At the ML-r2SCAN+rVV10 level, the La₃Mg₃Tl₂Co₄Ge₁₂ (021) surface in Cmmm shows a surface energy γ of 1.1 J m⁻².
According to ML-HSE06 + spin-orbit coupling, AlAs/In₀.₀₆₂₅Al₀.₉₃₇₅As, pseudomorphic on GaAs₀.₁₈₇₅P₀.₈₁₂₅(110) (remark: this method failed a lab check) has a CBO (second layer relative to the first layer) of 0.0 eV.
According to ML-r2SCAN+rVV10 with HSE06 band edges, 1L MoTe₂ contacted by Sn(100) (remark: this method failed a lab check) has a φBn of 0.6 eV.
At the ML-r²SCAN level, Ca6MgAg in I4/mmm shows a ρ(300 K) of 16 μΩ-cm.
At the ML-r²SCAN level, the (10-11) surface of Li6PGe2 in P-62m shows a surface energy γ of 0.6 J m⁻².
According to ML-r²SCAN, Ti₅WIn₂ in I4/mmm has a ΔEf of -0.2 eV/atom.
According to ML-r2SCAN+rVV10, cubic CeO₂(111)/tetragonal CuInS₂(103) (remark: this method failed a lab check) has an ideal work of separation (W_sep) of 0.9 J m⁻².
According to ML-r²SCAN, ThMn₂AlGe in I4mm has a bulk elastic modulus of 91 GPa.
At the ML-r²SCAN level, a dilute Hf solute in Pd in Fm-3m shows a dissolution energy from the elemental solute of -3.8 eV.
According to ML-r2SCAN+rVV10 with HSE06 band edges, Mgᵢ in Mg₃CdTe₄ in Pm (remark: further charges may be stable) has a (+/0) defect level above the top of the valence band of 2.3 eV.
According to an ML model of a dielectric-dependent hybrid + spin-orbit coupling, β-Al0.25In0.25Ga1.5O3/β-Al0.5In0.5GaO3 on β-AlIn0.25Ga0.75O3(001) (remark: this method failed a lab check) has a VBO (first layer relative to the second layer) of -0.2 eV.
According to ML-r2SCAN+rVV10, Ni(111) deposited on Ta-terminated Ta₂B(001) (CuAl2 structure) (remark: this method failed a lab check) has a separation work of 5.4 J m⁻².
According to ML-r2SCAN+rVV10, C18H12BrNO3 in P1 has an estimated energy band gap of 2.6 eV.
At the ML-r2SCAN+rVV10 level, Nb(110) deposited on PdSi(011) (MnP structure) (remark: this method failed a lab check) shows a separation work of 3.7 J m⁻².
At the ML-r²SCAN level, CsHf₃Bi₄As in P6/mmm shows a bulk elastic modulus of 26 GPa.
According to ML-r²SCAN, Cs₂B₆W₃O₁₁ in C2/c has an effective mass of holes of 4 m₀.
At the ML-r2SCAN+rVV10 level, tetragonal InGaP₂(001) [zincblende (100)]/tetragonal SnF₄(001) (remark: this method failed a lab check) shows an ideal work of separation (W_sep) of 0.5 J m⁻².
According to ML-HSE, the (001) surface of NiMoTeS6 in P21212 (from the bulk band edges) has an ionization potential (IP) of 6.2 eV.
According to ML-r2SCAN, quasi-harmonic to first order, Mg₂La₂O₇ in C2/m has a direction-averaged linear expansion coefficient αL(300 K) computed with the r2SCAN functional of 7 10⁻⁶/K.
At the ML-r2SCAN+rVV10 level, NbNiSi in Pnma shows a bulk elastic modulus of 225 GPa.
At the ML-r²SCAN level, Pr₂Pb₂O₅ in R-3m shows a G-modulus of 19 GPa.
At the ML-r2SCAN+rVV10 level, 1L h-BN contacted by HfN(100) shows a work per unit area to rigidly separate the interface of 0.5 J m⁻².
According to ML-r2SCAN+rVV10 with HSE06 band edges, a cubic Pd₃Sn(100)/ferroelectric orthorhombic HfO₂(100) stack (remark: this method failed a lab check) has a φBn of 2.1 eV.
According to ML-r²SCAN, Cs₅S₅I in P2₁/m (remark: without LO-TO splitting) has a highest-frequency Γ mode without LO–TO splitting of 510 cm-1.